Estimates from a network trained on simulations for known or invented materials (not first-principles results)

An O vacancy in AlGeO3 (space group P-31m, trigonal) was studied in ML-r2SCAN with HSE06 band edges (remark: further charges may be stable), where its (0/1+) donor level above the valence band equals 1.67 eV.

An In vacancy in BeInGaO4 (space group R3m, rhombohedral) was studied in ML-hybrid DFT (HSE06) (remark: further charges may be stable), where its (0/1+) donor level above the valence band equals 1.19 eV.